triclinic Ca8Ir2Cu (space group P-1)
functional: ML-r2SCAN
formation energy: -0.2 eV/atom

TlPd2TiO5 (space group P-3m1), (0001) surface
functional: ML-r2SCAN
surface energy: 0.2 J/m2